All values below are estimates from a machine-learned model of what the named method would give, not calculations or measurements. Some random noise has been added.

System: an overlayer of iron(110) on Al-terminated lithium aluminate (101) with 12.0 sulfur atoms per square nanometre at the buried interface (remark: this method failed a lab check: a work of adhesion's change between two substrates); functional: ML-predicted r²SCAN+rVV10; work of separation after relaxation: about 0.34 J m-2.
We report the ML-predicted r²SCAN relaxed work of separation for CuAu(101) on molybdenum dioxide (-101) with titanium at a coverage of 0.81 ML between them (remark: not checked against measurements) as 1.75 J m-2.
According to ML-predicted r²SCAN+rVV10, the work of separation after relaxation for the palladium(001)/PtCoO2(01-12) junction incorporating an amount of zirconium equivalent to 0.44 ML (remark: this method has passed no lab check, and failed one on pairs that react) equals 3.5 J m-2.
If ML-predicted r²SCAN is used for the copper(111)/diniobium carbide (01-11) boundary decorated with an amount of hydrogen equivalent to 0.58 ML (remark: not checked against measurements), the resulting relaxed interfacial work of separation is 2.2 J m-2.
